Machine-learning estimates for known or invented materials (not calculations).

1. Gd2TaO2 [I4/mmm]: ML-r2SCAN reflectance at the local minimum of the reflection spectrum 31.5 %
2. Zr3La2 [I4/mmm]: ML-r2SCAN reflectance at the local minimum of the reflection spectrum 58.1 %